Approximate values from a learned model for possibly hypothetical materials (not first-principles results)

We ran ML-r2SCAN+rVV10 on Zn<sub>6</sub>VBe<sub>3</sub>Li<sub>7</sub>S<sub>11</sub>(10-1) (P1) and found that its ionization potential is 3.66 eV.